Predictions of a model fitted to DFT (not first-principles results):

Within ML-r²SCAN shifted to the HSE06 gap, Ba$_2$GaOsO$_6$ (Fm-3m) is found to have a direct absorption onset at α = 10 μm⁻¹ of 2.99 eV.

Within ML-r²SCAN shifted to the HSE06 gap, Rb$_6$Ag$_6$PoTe$_6$O$_2$ (P2$_1$) is found to have a direct absorption onset at α = 10 μm⁻¹ of 2.34 eV.

Within ML-r²SCAN shifted to the HSE06 gap, LaO(NO3) (P-62m) is found to have a direct absorption onset at α = 10 μm⁻¹ of 5.16 eV.

Within ML-r²SCAN+rVV10 shifted to the HSE06 gap, (AsO)(BrF$_5$)(AsO$_3$) (P-1) is found to have a direct absorption onset at α = 10 μm⁻¹ of 4.52 eV.

Mg$_6$PbFeO$_8$ (P4/mmm) was studied in ML-r²SCAN+U shifted to the HSE06 gap, where its direct absorption onset at α = 10 μm⁻¹ equals 3.58 eV.

HgGa$_2$SiN$_4$ (C2) was studied in ML-r²SCAN shifted to the HSE06 gap, where its direct absorption onset at α = 10 μm⁻¹ equals 3.77 eV.

Na$_3$GdI$_6$ (C2) was studied in ML-r²SCAN+rVV10 shifted to the HSE06 gap, where its direct absorption onset at α = 10 μm⁻¹ equals 4.95 eV.

BaZnFeBr7 (P21/c) was studied in ML-r²SCAN+U shifted to the HSE06 gap, where its direct absorption onset at α = 10 μm⁻¹ equals 3.02 eV.

Sr2Mn2FeAlO7 (Ima2) was studied in ML-r²SCAN+U shifted to the HSE06 gap, where its direct absorption onset at α = 10 μm⁻¹ equals 3.44 eV.

KLiS (P2$_1$/m) was studied in ML-r²SCAN+rVV10 shifted to the HSE06 gap, where its direct absorption onset at α = 10 μm⁻¹ equals 4.92 eV.

Within ML-r²SCAN+U+rVV10 shifted to the HSE06 gap, Fe$_2$TaBr$_8$ (Cm) is found to have a direct absorption onset at α = 10 μm⁻¹ of 1.98 eV.

LiGdMgN$_2$ (P3m1) was studied in ML-r²SCAN shifted to the HSE06 gap, where its direct absorption onset at α = 10 μm⁻¹ equals 3.40 eV.

Pb$_2$Cu(NaO$_3$)$_2$ (Pc) was studied in ML-r²SCAN shifted to the HSE06 gap, where its direct absorption onset at α = 10 μm⁻¹ equals 2.61 eV.

Rb$_2$NaAs$_3$Se$_6$ (P3) was studied in ML-r²SCAN shifted to the HSE06 gap with spin–orbit coupling, where its direct absorption onset at α = 10 μm⁻¹ equals 2.46 eV.

TiTa$_2$O$_7$ (Imma) was studied in ML-r²SCAN shifted to the HSE06 gap, where its direct absorption onset at α = 10 μm⁻¹ equals 4.45 eV.

Within ML-r²SCAN+rVV10 shifted to the HSE06 gap, Rb$_2$(N$_3$)I (P4/mbm) is found to have a direct absorption onset at α = 10 μm⁻¹ of 5.81 eV.